{"compound": "monoclinic RbSbSe2", "space_group": "C2/c, monoclinic", "system": "Rb_{Sb}", "method": "ML-r2SCAN+rVV10 with HSE06 band edges", "remark": "further charges may be stable", "E(0/-1) - E_VBM [eV]": 0.55}
{"compound": "orthorhombic AsGaMg2N4", "space_group": "Pmn2_1, orthorhombic", "system": "C_{As}", "method": "ML-r2SCAN with HSE06 band edges", "remark": "further charges may be stable", "E(0/-1) - E_VBM [eV]": 1.38}
{"compound": "monoclinic N2O3Ti3", "space_group": "P2_1/c, monoclinic", "system": "N_{i}", "method": "ML-DD-RSH-CAM", "remark": "further charges may be stable", "E(0/-1) - E_VBM [eV]": 1.94}
{"compound": "monoclinic NaS2Sb", "space_group": "C2/c, monoclinic", "system": "Ni_{Sb}", "method": "ML-r2SCAN with HSE06 band edges", "remark": "further charges may be stable", "E(0/-1) - E_VBM [eV]": 0.29}